crystal, symmetry, functional, hole mass [m_e]
Li2MgNb4O8, P2/m, ML-r2SCAN, 0.84